Rough figures, taken from calculations and perturbed at random

Within approximate DFT-HSE06, a Zn–vacancy defect pair ($\mathrm{Zn_{Ga}}$–$\mathrm{V_{As}}$) in CuAu-type In$_{0.5}$Ga$_{0.5}$As (compositionally ordered alloy) is found to have a binding energy (positive if they attract) (Fermi level at mid-gap) of 1.26 eV.

A F–Ge defect pair ($\mathrm{F_{C}}$–$\mathrm{Ge_{Si}}$) in 4H-SiC was studied in approximate DFT-HSE06, where its binding energy (positive if they attract) (F_C(-1) + Ge_Si(0) → F_C–Ge_Si(-1)) equals 0.57 eV.

Within approximate DFT-HSE06, a Ba–Ta defect pair ($\mathrm{Ba_{Hf}}$–$\mathrm{Ta_{Hf}}$) in monoclinic HfO$_2$ [P2$_1$/c] is found to have a binding energy (positive if they attract) (Ba_Hf(-2) + Ta_Hf(0) → Ba_Hf–Ta_Hf(-2)) of 0.28 eV.

Within approximate DFT-r2SCAN, diffusion of interstitial Li in β-Si$_3$N$_4$ [P6$_3$/m] (1+ charge state) is found to have a migration barrier (along [0 0 1]) of 0.05 eV.

A C–Mg defect pair ($\mathrm{C_{O}}$–$\mathrm{Mg_{Si}}$) in α-quartz SiO$_2$ [P3$_2$21] was studied in approximate DFT-HSE06 (remark: the host may rearrange around Mg_Si(0)), where its binding energy (positive if they attract) (between neutral defects) equals 4.62 eV.

Within approximate DFT-HSE06, an In–vacancy defect pair ($\mathrm{In_{Ga}}$–$\mathrm{V_{Ga}}$) in beta-Ga$_2$O$_3$ [C2/m] (remark: In_Ga–v_Ga can rearrange into a lower defect; the host may rearrange around v_Ga(-2); v_Ga can rearrange into a lower defect) is found to have a binding energy (positive if they attract) (In_Ga(0) + v_Ga(-2) → In_Ga–v_Ga(-2)) of 0.07 eV.

Within approximate DFT-HSE06, a B–Cu defect pair ($\mathrm{B_{Ga}}$–$\mathrm{Cu_{Ga}}$) in gallium arsenide GaAs is found to have a binding energy (positive if they attract) (B_Ga(0) + Cu_Ga(-1) → B_Ga–Cu_Ga(-1)) of 0 eV.

Within approximate DFT-HSE06, an As–Sc defect pair ($\mathrm{As_{N}}$–$\mathrm{Sc_{Ga}}$) in gallium nitride GaN is found to have a transition level above valence band (+1/0) of 0.52 eV.

Diffusion of interstitial Al in zinc blende BAs [F$\bar{4}$3m] (3+ charge state) was studied in approximate DFT-HSE06, where its migration barrier (in all three dimensions) equals 2.74 eV.

Within approximate DFT-HSE06, a Ti–Zn defect pair ($\mathrm{Ti_{Al}}$–$\mathrm{Zn_{Al}}$) in aluminum nitride AlN (remark: at or just beyond a band edge in HSE06) is found to have a transition level below conduction band (-1/-2) of -0.13 eV.

Au on Si's site next to S on Si's site in diamond cubic Si [Fd-3m] was studied in approximate DFT-HSE06, where its binding energy (positive if they attract) (between neutral defects) equals 2.32 eV.

A Sc–H defect pair ($\mathrm{Sc_{Zr}}$–$\mathrm{H_{i}}$) in monoclinic ZrO$_2$ [P2$_1$/c] was studied in approximate DFT-HSE06, where its transition level below conduction band (0/-2) equals 1.1 eV.

Na on Ca's site next to Y on Ca's site in CaF2 [Fm-3m] was studied in approximate DFT-HSE06, where its binding energy (positive if they attract) (Na_Ca(0) + Y_Ca(+1) → Na_Ca–Y_Ca(+1)) equals 0.68 eV.

Within approximate DFT-HSE06, interstitial H next to interstitial O in hexagonal La2O3 [P-3m1] is found to have a transition level above valence band (+1/-1) of 1.97 eV.

Within approximate DFT-HSE06, a Ga–Si defect pair ($\mathrm{Ga_{Sb}}$–$\mathrm{Si_{Sb}}$) in gallium antimonide GaSb (remark: Ga_Sb(0) may not be converged) is found to have a binding energy (positive if they attract) (between neutral defects) of 0.19 eV.

$\mathrm{V_{O}}$-mediated $\mathrm{Cl_{O}}$ diffusion in rutile SnO$_2$ [P4$_2$/mnm] (1+ charge state) was studied in approximate DFT-HSE06 (remark: The lowest form has the vacancy as far from the guest as the definition allows, so they may repel, and be kept together only by the definition), where its migration barrier (along [0 0 1]) equals 4.07 eV.

Within approximate DFT-HSE06, P on Si's site in HfSiO4 [I41/amd] (remark: some electrons of P_Si(-3) may be the host's own) is found to have a transition level above valence band (-1/-3) of 6.76 eV.

Within approximate DFT-HSE06, a F–Mg defect pair ($\mathrm{F_{O}}$–$\mathrm{Mg_{In}}$) in bixbyite In$_2$O$_3$ is found to have a binding energy (positive if they attract) (F_O(+1) + Mg_In(-1) → F_O–Mg_In(0)) of 0.81 eV.

Within approximate DFT-HSE06, a C–vacancy defect pair ($\mathrm{C_{O}}$–$\mathrm{V_{O}}$) in ordered Hf$_{0.5}$Zr$_{0.5}$O$_2$ [Pc] (compositionally ordered alloy) is found to have a transition level above valence band (-2/-4) of 5.03 eV.

Within approximate DFT-HSE06, a F–vacancy defect pair ($\mathrm{F_{O}}$–$\mathrm{V_{Ge}}$) in quartz-type GeO$_2$ (remark: F_O–v_Ge(-3) may not be converged; F_O–v_Ge can rearrange into a lower defect; v_Ge(-4) may not be converged; v_Ge can rearrange into a lower defect) is found to have a binding energy (positive if they attract) (Fermi level at the conduction band's bottom) of 1.75 eV.

$\mathrm{V_{Ti}}$-mediated $\mathrm{Ta_{Ti}}$ diffusion in rutile TiO$_2$ [P4$_2$/mnm] (3- charge state) was studied in approximate DFT-HSE06, where its migration barrier (along [0 0 1]) equals 2.39 eV.

Within approximate DFT-HSE06, P on Ge's site next to interstitial O in zinc-blende SiGe [F-43m] (an ordered alloy) is found to have a binding energy (positive if they attract) (between neutral defects) of 0.43 eV.

Within approximate DFT-r2SCAN, diffusion of interstitial N in corundum Al$_2$O$_3$ [R$\bar{3}$c] (3+ charge state) (remark: r2SCAN's barrier changed by +0.36 eV from the smaller supercell to the larger, so it may not be converged in the cell's size) is found to have a migration barrier (in all three dimensions) of 3.32 eV.

N on O's site next to a vacancy of O in rhombohedral LaAlO3 [R-3c] was studied in approximate DFT-HSE06, where its binding energy (positive if they attract) (N_O(+1) + v_O(+2) → N_O–v_O(+3)) equals 0.16 eV.